# Output of a DFT surrogate for known or invented materials

When amorphous Bi61Fe28B11 oxide is calculated with ML-r2SCAN+rVV10 (remark: a learned potential made the glass), the mass density (ρ) is 7.5 g/cc.
When the monolayer antimonene/Pd (100) interface is calculated with ML-r2SCAN+rVV10 with HSE06 band edges (remark: this method failed a lab check), the Schottky barrier Φn is 1.0 eV.